Values estimated by a neural network for materials that may not exist (not simulated directly)

Ba3La3Gd3MnRu3O20 (space group C2/m) was studied in ML-r2SCAN+U, where its energy separation to the next valence band of the same spin equals 0.045 eV.

P7H11BrCuN2O (space group P-1) was studied in ML-r2SCAN+rVV10, where its energy separation to the next valence band of the same spin equals 0.042 eV.

Na3Pb2USe6 (space group C2/m, #12) was studied in ML-r2SCAN, where its energy separation to the next valence band of the same spin equals 0.104 eV.

CaPuBr6 (space group P-62m) was studied in ML-r2SCAN+rVV10, where its energy separation to the next valence band of the same spin equals 0.031 eV.

Cs3La2PuTe6 (space group C2/m, #12) was studied in ML-r2SCAN+rVV10, where its energy separation to the next valence band of the same spin equals 0.022 eV.

Sr2Cu2GaAlO7 (space group Ima2, #46) was studied in ML-r2SCAN+U, where its energy separation to the next valence band of the same spin equals 0.001 eV.

C14H20CoN10O8 (space group P-1, #2) was studied in ML-r2SCAN+rVV10, where its energy separation to the next valence band of the same spin equals 0.072 eV.

copper(II) pyroarsenate (space group P1, #1) was studied in ML-r2SCAN+U, where its energy separation to the next valence band of the same spin equals 0.062 eV.

ordered K0.5Na1.5Ac2US6 (space group C2/m, #12) was studied in ML-r2SCAN+rVV10, where its energy separation to the next valence band of the same spin equals 0.035 eV.

NaNp7I8Cl42 (space group Cmce, #64) was studied in ML-r2SCAN+rVV10, where its energy separation to the next valence band of the same spin equals 0.008 eV.

RaMn6O12 (space group C2/m, #12) was studied in ML-r2SCAN+U, where its energy separation to the next valence band of the same spin equals 0.309 eV.

Tl3UI2Cl6 (space group C2/m) was studied in ML-r2SCAN+rVV10, where its energy separation to the next valence band of the same spin equals 0.059 eV.

CaEuGe2N4 (space group I-4) was studied in ML-r2SCAN, where its energy separation to the next valence band of the same spin equals 0.000 eV.

RbRuCl6 (space group C2/m, #12) was studied in ML-r2SCAN+rVV10, where its energy separation to the next valence band of the same spin equals 0.040 eV.

Within ML-r2SCAN, SrMgCuO3 (space group Imm2, #44) is found to have an energy separation to the next valence band of the same spin of 0.487 eV.

Within ML-r2SCAN+U, MgMn2Si4O12 (space group C2, #5) is found to have an energy separation to the next valence band of the same spin of 0.245 eV.

Within ML-r2SCAN, Na2RaPuO4 (space group P2/m, #10) is found to have an energy separation to the next valence band of the same spin of 0.230 eV.

Within ML-r2SCAN, Tb3CuSiSe7 (space group P63) is found to have an energy separation to the next valence band of the same spin of 0.009 eV.

Within ML-r2SCAN+U, K2TlFeO4 (space group P2/m) is found to have an energy separation to the next valence band of the same spin of 0.092 eV.

CaCoPaO5 (space group C2/c, #15) was studied in ML-r2SCAN+U, where its energy separation to the next valence band of the same spin equals 0.045 eV.

Within ML-r2SCAN+rVV10, Ge20F20Cl2MnN4O2 (space group P-1) is found to have an energy separation to the next valence band of the same spin of 0.171 eV.

Within ML-r2SCAN+U, Ba4GeMo3O12 (space group Immm, #71) is found to have an energy separation to the next valence band of the same spin of 0.021 eV.

Within ML-r2SCAN, HgNp(AsO4)2 (space group C2/m, #12) is found to have an energy separation to the next valence band of the same spin of 0.077 eV.

V4Sn3Sb2Se3O27 (space group P3, #143) was studied in ML-r2SCAN+U, where its energy separation to the next valence band of the same spin equals 0.023 eV.